# Learned estimates of DFT results for materials that may not exist

triclinic Ca₂Sc₂B₄O₁₁ (P1̄) by ML-HSE06 → ion-clamped dielectric constant 3.06
cubic Li₆O₉Cr₂ (Fm3̄m) by ML-HSE06 → ion-clamped dielectric constant 3.22
monoclinic Pt₂SrS₄ (P2₁/m) by ML-HSE06 → ion-clamped dielectric constant 7.50
monoclinic ordered PuHf₀.₇₅Zr₀.₂₅F₇ (P2/m) by ML-HSE06 → ion-clamped dielectric constant 2.35
monoclinic MnRhF₅ (C2/c) by ML-HSE06 → ion-clamped dielectric constant 2.82
triclinic MgNa₃HP₂O₈ (P1̄) by ML-HSE06, on the structure from r2SCAN → ε∞ (HSE06) 2.39
Mo2ZnO6 (P42/mnm) by ML-HSE06 → ion-clamped dielectric constant 6.37
trigonal Ir₂Sr₃H₁₂ (P3̄m1) by ML-r2SCAN → ion-clamped dielectric constant 3.81
monoclinic ZrMnO₄ (P2/c) by ML-r2SCAN+U and HSE06 → ion-clamped dielectric constant 6.05
orthorhombic TlNa₃S₂ (Pnma) by ML-HSE06 → ion-clamped dielectric constant 4.72
monoclinic NaPtS₂O₈ (C2/m) by ML-HSE06 → ion-clamped dielectric constant 3.00
rhombohedral CuSbP₂Se₆ (R3̄) by ML-HSE06, on the structure from r2SCAN+rVV10 → ε∞ (HSE06) 9.2
trigonal Tl₄Te₃O₉ (P3₁) by ML-r2SCANh → ion-clamped dielectric constant 4.25
triclinic Ta₂Sm₄Na₂K₂O₁₃ (P1̄) by ML-r2SCAN → ion-clamped dielectric constant 3.52
tetragonal Cu₆MgP₂S₉ (P4₃) by ML-r2SCAN and r2SCAN+rVV10 → ion-clamped dielectric constant 7.84
K2Nb4O11 (C2/m) by ML-r2SCANh → ion-clamped dielectric constant 4.27